ML-DFT-r2SCAN predicts that K2Rb2V2O7 [P4/mmm] has a m_e* (DOS) of 7.4 m_e.